Surrogate-model predictions

## bulk 2H-WS2, Fe-on-W substitution and the Ti_W substitutional defect on neighbouring sites
surrogate HSE06 results
binding energy (positive if they attract) (Fe_W(0) + Ti_W(0) → Fe_W–Ti_W(0)): 0.09 eV

## SiGe, ordered as zinc blende (the real alloy is random), selenium substituting for silicon beside beryllium in place of one silicon atom
ML-predicted HSE06 results
binding energy when E_F lies at mid-gap: 1.06 eV